About these data: all values are estimated by a machine-learned model of the named method and are neither calculated nor measured. Some random noise has been added.

System: interstitial Zr attached to a vacancy decorated with three Mg on adjacent substitutional sites in Si; functional: ML-predicted HSE06; interstitial binding energy (relative to the existing neutral cluster and a distant neutral interstitial, positive if bound): 2.1 eV.
In ML-predicted HSE06, the attachment energy (one extra neutral interstitial joining a neutral cluster, positive if bound) associated with the Cu interstitial attached to a vacant site bordered by four P in substitutional positions in diamond cubic Si (#227) is 3.1 eV.
In the ML-predicted HSE06 description of Co on Si's site next to Li on Si's site in diamond cubic Si (Fd-3m), the binding energy of the complex (neutral defects, positive if bound) is 1.77 eV.
With the ML-predicted HSE06 functional, the pairing energy (neutral defects, energy cost of separating the pair) for the Ca-B pair (Ca_{Ge}–B_{i}) in diamond-cubic germanium works out to 3.2 eV.
Checked the ML-predicted HSE06 binding energy (positive if they attract) (between neutral defects) for a nearest-neighbor B_Si–C_Ge pair in zinc-blende Si0.5Ge0.5 (#216, an ordered alloy) and got -0.6 eV.
Using ML-predicted HSE06, we find that the pairing energy (> 0 is attractive) for neutral pair from neutral constituents for the Au-Al pair (Au_Ge–Al_i) in zinc-blende Si0.5Ge0.5 (ordered mixed crystal) is 2.4 eV.
Note on Ca incorporated on the Si sublattice neighboring La incorporated on the Ge sublattice (Ca_{Si}–La_{Ge}) in zinc-blende SiGe (an ordered alloy): binding energy E_b (> 0 is attractive) for neutral defects with ML-predicted HSE06 is 2.4 eV.
With exchange and correlation described by ML-predicted HSE06, the binding energy (positive if they attract) (between neutral defects) for a sulfur substitutional neighboring a bromine substitutional in silicon-I is 2.5 eV.
The entry for a single Ti interstitial trapped by the P3V cluster in diamond cubic elemental silicon (remark: all defects neutral) records the ML-predicted HSE06 stepwise interstitial binding energy as 2.9 eV.
Entry for a nearest-neighbor Hf_i–Y_Si pair in diamond cubic Si (Fd-3m): ML-predicted HSE06 binding energy (positive if they attract) (between neutral defects) = 2.6 eV.
